NiTeO3F2 [P21/c]; ML-r2SCAN+rVV10; effective mass (holes): 9.5 m0
rhombohedral Ge7Se10 [R32]; ML-DFT-r2SCAN; static dielectric constant ε_0: 12.5
monoclinic Ra3WO6 [P2_1/c]; ML-r2SCANh; static dielectric constant ε_0: 29.7
crystalline TaTi gate on amorphous Al2O3; ML-DFT-r2SCAN (remark: a learned potential made the glass); unrelaxed work of adhesion: 3.86 J/m²
rhombohedral BaGeF6 (10-10) with a trigonal Ti2O (01-11) overlayer; ML-r2SCAN+rVV10 with HSE06 band edges (remark: this method failed a lab check); Schottky barrier Φ_n: 1.16 eV
GaSe monolayer in contact with NiAl (110); ML-r2SCAN+rVV10; rigid work of separation: 0.32 J/m²
Al0.9375Ga0.0625As/Al0.75Ga0.25As on Ge(110); ML-HSE06 + spin-orbit coupling (remark: this method failed a lab check); conduction band offset of the second layer with respect to the first layer: 0.10 eV
orthorhombic Sc2Au3Al5 [Cmc2_1]; ML-DFT-r2SCAN; room-temperature resistivity: 29.1 micro-ohm cm
BS [P-62c]; ML-r2SCAN and r2SCAN+rVV10; high-frequency dielectric constant ε_∞: 5.72
monoclinic bismuth telluride [C2/m], Cl_{Te} center; ML-DFT-HSE06 (remark: further charges may be stable); (+/0) donor level above the valence band: 0.56 eV
Si0.21875Ge0.78125/Si0.53125Ge0.46875 on Si0.78125Ge0.21875(110); ML-HSE06 + spin-orbit coupling (remark: this method failed a lab check); conduction band offset of the second layer with respect to the first layer: -0.06 eV
amorphous Si94H6 (mass density 2.310 g cm⁻³); ML-r2SCAN+rVV10 (remark: a learned potential made the glass); Young's modulus of elasticity: 112 GPa
amorphous Si0.51In0.25B0.24O1.191N0.376; ML-r2SCAN with HSE06's shift (remark: a learned potential made the glass; this method failed a lab check); predicted Tauc gap energy E_T: 4.06 eV
Mg2SrO3 [Immm], (101) surface, from the bulk band edges; ML-DFT-HSE06; ionization potential (IP): 4.34 eV
tetragonal Zr2Ni2Bi [P4/mbm]; ML-DFT-r2SCAN; predicted bandgap energy: 0.00 eV
Yb2GeB2O8 [Pbcn], (100) surface, from the bulk band edges; ML-DFT-r2SCAN; ionization potential (IP): 7.03 eV
KIBr [C2/m], (201) surface; ML-RPBE; RPBE adsorption energy of CO: -0.03 eV
orthorhombic CuC8 [Pmmm], neutral V_{C} center, C-rich; ML-DFT-r2SCAN; formation energy E_f: 2.73 eV
cubic yttrium carbonate [I2_13], Mg_{Y} center; ML-r2SCAN with HSE06 band edges (remark: further charges may be stable); (0/-) acceptor level above the valence band: 2.24 eV
a-SiO2/a-HfO2 (oxide layer: 50% B + 50% Nd); ML-DFT-r2SCAN (remark: a learned potential made the glass; this method failed a lab check; the HfO2 is largely crystalline); ΔV_th: -0.398 V
amorphous 63.9Ta2O5-21.3Bi2O3-14.8TiO2 (mol%); ML-r2SCAN with HSE06's shift (remark: a learned potential made the glass; this method failed a lab check); predicted Tauc gap energy E_T: 4.27 eV
triclinic CuCoAs2O7 [P1]; ML-r2SCAN+U; effective mass (holes): 10.3 m0
tetragonal PaRhAu5(1 1 2) [P4/mmm]; ML-DFT-r2SCAN; E_vac − E_F: 4.42 eV
tetragonal aluminum tantalate [P4_2/n], C_{O} center; ML-r2SCAN with HSE06 band edges (remark: further charges may be stable); (+/0) donor level above the valence band: 2.97 eV
a-SiO2/a-HfO2 (oxide layer: 50% W + 50% Zr); ML-DFT-r2SCAN (remark: a learned potential made the glass; this method failed a lab check; the HfO2 is largely crystalline); ΔV_th: -0.150 V
P21/c La2SiO5(010) on P42/mnm MnF2(100); ML-r2SCAN+rVV10 with HSE06 band edges; valence band offset of the film with respect to the substrate: -0.48 eV
amorphous 52P2O5-48La2O3 (mol%); ML-r2SCAN+rVV10 (remark: a learned potential made the glass); formation energy per atom (E_form): -3.16 eV per atom
hexagonal BeWN2 [P6_3mc]; ML-DFT-r2SCAN; enthalpy of formation: -0.86 eV per atom
a-SiO2/a-HfO2 (oxide layer: 75% Tb + 25% P); ML-DFT-r2SCAN (remark: a learned potential made the glass; this method failed a lab check; the HfO2 is largely crystalline); ΔV_th: -0.359 V
interface of PbSnO3 with CaZrO3, strained to LaLuO3 (001); an ML model of a dielectric-dependent hybrid + spin-orbit coupling (remark: this method failed a lab check); valence band offset of the first layer with respect to the second layer: 0.83 eV
cubic Ni7As(1 1 0) [Fm-3m]; ML-RPBE; E_ad of O using RPBE: -0.02 eV
Zr2Ni in contact with InGaP2 (001); ML-DFT-r2SCAN; interfacial energy γ: -1.18 J/m²